Machine-learning estimates, not calculations

crystal & method & remark & ideal work of separation [J/m²] \\
\hline
Ho(0001) (P6$_{3}$/mmc) with a Ta$_{2}$GaC(0001) (P6$_{3}$/mmc) overlayer & ML-r2SCAN+rVV10 & - & 3.72 \\
YSi$_{2}$(001) (I4$_{1}$/amd) with a Ta(100) (Im$\bar{3}$m) overlayer & ML-r2SCAN+rVV10 & - & 4.32 \\
CuInS$_{2}$(101) (I$\bar{4}$2d) with a Mo(110) (Im$\bar{3}$m) overlayer & ML-r2SCAN+rVV10 & this method failed a lab check: work of separation & 2.72 \\
Fm-3m Rh2P(100) on Pm-3n Cr3Si(100) & ML-r2SCAN+rVV10 & - & 5.04 \\
Cmcm VB(001) on R-3 Pd20Te7(01-12) & ML-r2SCAN+rVV10 & - & 3.45 \\
Ti$_{3}$InN(110) (Pm$\bar{3}$m) with a Mo$_{5}$Si$_{3}$(110) (I4/mcm) overlayer & ML-r2SCAN+rVV10 & - & 4.11 \\
I4/mcm Ba3TiS5(001) on Pnnm OsP2(101) & ML-r2SCAN+rVV10 & - & 1.19 \\
TiO$_{2}$(101) (P4$_{2}$/mnm) with a Zr$_{2}$InN(0001) (P6$_{3}$/mmc) overlayer & ML-r2SCAN+rVV10 & this method failed a lab check: work of separation & 3.28 \\